These calculated values have been blurred a little, so none is exact.

Going by approximate r²SCAN+rVV10 with HSE06 band edges, the barrier height for holes going from BiITe to LaOCl for the 2D heterostructure LaOCl/BiITe (remark: this method failed a lab check: barrier for holes) should be 2.7 eV.
Evaluating the barrier height for holes going from InSe to BiTeCl for the 2D heterostructure BiTeCl/InSe (remark: this method failed a lab check: barrier for holes) with approximate r²SCAN+rVV10 with HSE06 band edges gives 0.39 eV.
The approximate r²SCAN+rVV10 with HSE06 band edges value of the barrier height for holes going from GeH to MoTe2 for the 2D heterostructure MoTe2/GeH (remark: this method failed a lab check: barrier for holes) is 0.25 eV.
Checked the approximate r²SCAN+rVV10 with HSE06 band edges barrier height for holes going from GeH to Bi2Te3 for the 2D heterostructure Bi2Te3/GeH (remark: this method failed a lab check: barrier for holes) and got 0.25 eV.
Approximate r²SCAN+rVV10 with HSE06 band edges puts the barrier height for holes going from SnS to GeI2 for GeI2 on SnS (remark: this method failed a lab check: barrier for holes) at about 1.45 eV.
The entry for the 2D heterostructure Mo0.75W0.25Se2/MoTe2 (remark: this method failed a lab check: barrier for holes) records the approximate r²SCAN+rVV10 with HSE06 band edges barrier height for holes going from MoTe2 to Mo0.75W0.25Se2 as 0.4 eV.
Turning to WS2 on PtTe2 (remark: this method failed a lab check: barrier for holes), the approximate r²SCAN+rVV10 with HSE06 band edges barrier height for holes going from PtTe2 to WS2 amounts to 1.08 eV.
According to approximate r²SCAN+rVV10 with HSE06 band edges, the barrier height for holes going from PtO2 to MoTe2 for MoTe2 on PtO2 (remark: this method failed a lab check: barrier for holes) equals -2.59 eV.
For the 2D heterostructure InSe/WTeS (remark: this method failed a lab check: barrier for holes), the barrier height for holes going from WTeS to InSe expected from approximate r²SCAN+rVV10 with HSE06 band edges is about 0.76 eV.
With the approximate r²SCAN+rVV10 with HSE06 band edges functional, the barrier height for holes going from HfS2 to Mo0.5W0.5S2 for the 2D heterostructure Mo0.5W0.5S2/HfS2 (remark: this method failed a lab check: barrier for holes) works out to about -1.3 eV.
The value we adopt for the approximate r²SCAN+rVV10 with HSE06 band edges barrier height for holes going from SiH to PtTeSe of the 2D heterostructure PtTeSe/SiH (remark: this method failed a lab check: barrier for holes) is -0.19 eV.
The predicted barrier height for holes going from PtTeSe to ZrSeS for the 2D heterostructure ZrSeS/PtTeSe (remark: this method failed a lab check: barrier for holes), using approximate r²SCAN+rVV10 with HSE06 band edges, is about 0.45 eV.
For the 2D heterostructure SnS2/MoO3 (remark: this method failed a lab check: barrier for holes), the barrier height for holes going from MoO3 to SnS2 expected from approximate r²SCAN+rVV10 with HSE06 band edges is -2.3 eV.
